Estimates from a network trained on simulations for known or invented materials (not calculations).

The (011) surface of NdSm3H8BrCl3O8 in P21/m (from the bulk band edges) was studied in ML-HSE06 (remark: 4f levels left out), where its ionisation energy equals 7.43 eV.